Estimates from a network trained on simulations for known or invented materials (not simulated directly)

At the ML-RPBE level, the (120) face of Th-Cd compound Th6Cd7 (space group #55) shows an adsorption energy of OH by RPBE of -1.98 eV.
According to an ML model of the study of adsorption in HSE06+D4 (starting from r²SCAN's structures), the (110) surface of LiPdAg2 (space group Fm-3m) has an adsorption energy of H by HSE06+D4 of -0.47 eV.
According to ML-RPBE, the (001) face of calcium platinum silicide (CaPt3Si) (space group #129) has an adsorption energy of H by RPBE of -0.41 eV.
According to ML-BEEF-vdW, on RPBE's structures, the (323) face of Fe-Pt-Zn compound FePt6Zn5 (space group #71) has an adsorption energy of H by BEEF-vdW of -0.39 eV.
According to ML-BEEF-vdW, on RPBE's structures, the (110) surface of MgCdGe (space group F-43m) has an adsorption energy of O by BEEF-vdW of -0.71 eV.
According to ML-RPBE, the (41-50) surface of TlW3Te3 (space group P63/m) has an adsorption energy of S by RPBE of 0.15 eV.
According to an ML model of the study of adsorption in HSE06 (starting from r²SCAN's structures), the (110) face of tantalum sulfide (Ta7S12) (space group #58) has an adsorption energy of N by HSE06 of -1.01 eV.
At the ML-DFT (r2SCAN) level, the (10-14) ordered LaMg1.5Zn0.5 surface (space group #166) shows an adsorption energy of O by r2SCAN of -3.03 eV.